A fitted model's guesses (not first-principles results).

[ML-r²SCAN+rVV10 with HSE06 band edges] monolayer SnS contacted by NbSe2 (remark: this method failed a lab check): electron barrier = 1.87 eV